# Estimates from a network trained on simulations for real and hypothetical materials (not calculations)

Calculations on PtHfMg (P4/nmm) with ML-DFT-r2SCAN yield an elastic constant (C12) of 86 GPa.